Estimated by a model fitted to DFT

Crystal & Theory & Remark & Result \\
\hline
holmium(0001) [P6_3/mmc]/thulium(10-10) [P6_3/mmc] interface & ML-r2SCAN+rVV10 & - & work per unit area to separate the interface into two free surfaces 2.34 J/m² \\
P63/mmc Cd(0001) on Pnma SnSe(100) & ML-r2SCAN+rVV10 & this method failed a lab check: work of separation & work per unit area to separate the interface into two free surfaces 0.53 J/m² \\
gadolinium scandate (100) [Pnma]/magnesium germanium phosphide (001) [I-42d] interface & ML-r2SCAN+rVV10 & - & work per unit area to separate the interface into two free surfaces 1.2 J/m² \\
palladium(110) [Fm-3m]/sodium chloride (100) [Fm-3m] interface & ML-r2SCAN+rVV10 & this method failed a lab check: work of separation & work per unit area to separate the interface into two free surfaces 0.83 J/m² \\
tungsten diphosphide (010) [Cmc2_1]/distrontium silicide (001) [Pnma] interface & ML-r2SCAN+rVV10 & this method failed a lab check: work of separation & work per unit area to separate the interface into two free surfaces 1.71 J/m² \\
Al(001) on HfO2(100) (polar orthorhombic hafnia structure) & ML-r2SCAN+rVV10 & this method failed a lab check: a work of adhesion's change between two substrates & reversible work per unit area to separate the interface into two free surfaces 1.14 J/m² \\
Pm-3m BaMoO3(110) on Pnma Sb2Se3(100) & ML-r2SCAN+rVV10 & this method failed a lab check: work of separation & work per unit area to separate the interface into two free surfaces 0.81 J/m² \\
titanium monoboride (101) [Pnma]/osmium(0001) [P6_3/mmc] interface & ML-r2SCAN+rVV10 & - & work per unit area to separate the interface into two free surfaces 5.02 J/m² \\
rhodium silicide (110) [P2_13]/zirconium nitride (100) [Fm-3m] interface & ML-r2SCAN+rVV10 & - & work per unit area to separate the interface into two free surfaces 2.25 J/m² \\
calcium orthostannate (010) [Pbam]/thallium hexachloroplatinate (111) [Fm-3m] interface & ML-r2SCAN+rVV10 & - & work per unit area to separate the interface into two free surfaces 0.73 J/m² \\
platinum monogermanide (011) [Pnma]/indium monoselenide (0001) [P-6m2] interface & ML-r2SCAN+rVV10 & this method failed a lab check: work of separation & work per unit area to separate the interface into two free surfaces 0.35 J/m² \\
iron diselenide (101) [Pnnm]/indium nitride (11-20) [P6_3mc] interface & ML-r2SCAN+rVV10 & - & work per unit area to separate the interface into two free surfaces 1.33 J/m² \\
TaNi2(110) [I4/mmm]/VRh3(110) [Pm-3m] interface & ML-r2SCAN+rVV10 & - & work per unit area to separate the interface into two free surfaces 5.1 J/m² \\
platinum dioxide (010) [Pnnm]/barium hydride bromide (001) [P4/nmm] interface & ML-r2SCAN+rVV10 & - & work per unit area to separate the interface into two free surfaces 0.95 J/m² \\
lead(111) [Fm-3m]/Hf2N2S(01-11) [P-3m1] interface & ML-r2SCAN+rVV10 & this method failed a lab check: work of separation & work per unit area to separate the interface into two free surfaces 0.59 J/m² \\
Co2FeAl(110) [Fm-3m]/bismuth oxyselenide (112) [I4/mmm] interface & ML-r2SCAN+rVV10 & this method failed a lab check: work of separation & work per unit area to separate the interface into two free surfaces 1.4 J/m² \\